Estimates for ideal, clean interfaces

At the surrogate r2SCAN+rVV10 level, Fm-3m Pd(110) on P63/mmc YSF(10-10) (remark: this method failed a lab check: work of separation) shows a work of separation of 1.56 J/m².
At the surrogate r2SCAN+rVV10 level, ThSe(100) covered by TaS₂(0001) shows a work of separation of 2.02 J/m².
At the surrogate r2SCAN+rVV10 level, cubic CdS(100) covered by Ge(100) shows a work of separation of 1.49 J/m².
According to surrogate r2SCAN+rVV10, NaBr(100) covered by NbP(001) (remark: this method failed a lab check: work of separation) has a work of separation of 0.66 J/m².
At the surrogate r2SCAN+rVV10 level, PdS₂(001) covered by SnO(001) shows a work of separation of 0.41 J/m².
According to surrogate r2SCAN+rVV10, P21/m MoTe2(001) on P4/mcc NbTe4(111) has a work of separation of 0.24 J/m².
According to surrogate r2SCAN+rVV10, GaSb(111)A covered by AlSb(111)B has a work of separation of 2.14 J/m².
According to surrogate r2SCAN+rVV10, tetragonal BaTiO₃(100) covered by UO₃(100) has a work of separation of 1.13 J/m².
At the surrogate r2SCAN+rVV10 level, CuPd(110) deposited on LaOBr(001) (matlockite type) (remark: this method failed a lab check: a work of adhesion's change between two substrates) shows a work of separation of 0.58 J/m².
At the surrogate r2SCAN+rVV10 level, ZnSiAs₂(100) covered by Nb(110) (remark: this method failed a lab check: work of separation) shows a work of separation of 2.68 J/m².
According to surrogate r2SCAN+rVV10, Pd₂Si(112̄1) covered by Pb(100) has a work of separation of 1.61 J/m².
At the surrogate r2SCAN+rVV10 level, MoSe₂(0001) covered by IrGe(001) (remark: this method failed a lab check: work of separation) shows a work of separation of 0.56 J/m².